Mg12CdNi3O16 (P-1) / ML-DD-r2SCANH with spin-orbit coupling / excess of the smallest direct bandgap over the fundamental bandgap at the DD-r2SCANH level 0.135 eV